Surrogate-model predictions

estimated r²SCAN+rVV10 run on I4/m Nb5Se4(110) on P63/mmc Os(0001) finished: work of separation = 2.46 J/m²
estimated r²SCAN+rVV10 run on I41/amd YSi2(001) covered by Pnma Ir2Si(010) finished: work of separation = 3.76 J/m²
estimated r²SCAN+rVV10 run on R-3m KPrO2(0001) covered by Im-3m Li(110) (remark: this method failed a lab check: work of separation) finished: work of separation = 0.29 J/m²
estimated r²SCAN+rVV10 run on Pm-3m SrHg(110) covered by P6/mmm LaCu2(10-11) finished: work of separation = 1.52 J/m²
estimated r²SCAN+rVV10 run on WO2(100) with a Re(0001) overlayer (remark: this method has passed no lab check, and failed one on pairs that react) finished: work of separation = 2.18 J/m²
estimated r²SCAN+rVV10 run on R-3 Mo3Te4(01-12) on Cc Cu2GeS3(010) (remark: this method failed a lab check: work of separation) finished: work of separation = 0.44 J/m²
estimated r²SCAN+rVV10 run on Fd-3m Ge(110) covered by P63/mmc Ti3Al(0001) (remark: this method failed a lab check: work of separation) finished: work of separation = 3.08 J/m²
estimated r²SCAN+rVV10 run on I4/mmm TiAl3(001) covered by Fd-3m PrPt2(110) finished: work of separation = 3.66 J/m²
estimated r²SCAN+rVV10 run on Pm-3m LaZn(110) covered by Fm-3m Ir(111) finished: work of separation = 4 J/m²
estimated r²SCAN+rVV10 run on Immm Nb3B4(001) on Pnma NiSi(001) finished: work of separation = 4.08 J/m²
estimated r²SCAN+rVV10 run on Immm Sr2PdO3(001) covered by P63/mmc Be(0001) (remark: this method failed a lab check: work of separation) finished: work of separation = 1.14 J/m²
estimated r²SCAN+rVV10 run on Fm-3m KF(100) covered by P-3c1 Mg4Nb2O9(0001) finished: work of separation = 0.8 J/m²
estimated r²SCAN+rVV10 run on F-43m SiGe(110) covered by Pm-3m YMg(110) (remark: this method failed a lab check: work of separation) finished: work of separation = 2.84 J/m²
estimated r²SCAN+rVV10 run on Im-3m Nb(110) covered by P-6m2 TaN(10-10) finished: work of separation = 3.87 J/m²
estimated r²SCAN+rVV10 run on YSi(111) with a W(110) overlayer (remark: this method has passed no lab check, and failed one on pairs that react) finished: work of separation = 3.31 J/m²
estimated r²SCAN+rVV10 run on P-31m Ta2N(0001) covered by P42/mnm IrO2(101) finished: work of separation = 6.3 J/m²